Calculated results with some random noise added

| formula | symmetry | case | method | remark | result |
|---|---|---|---|---|---|
| polar orthorhombic HfO2 | Pca21 | Y_Hf-V_O pair | approximate HSE06 | - | binding energy (positive if they attract) (Y_Hf(0) + v_O(+2) → Y_Hf–v_O(+2)) 0.24 eV |
| α-quartz SiO2 | - | P on Si's site next to a vacancy of Si | approximate HSE06 | P_Si–v_Si(-3) may not be converged; v_Si(-4) may not be converged | energy lowering upon pairing, P_Si(+1) + v_Si(-4) → P_Si–v_Si(-3) 4.28 eV |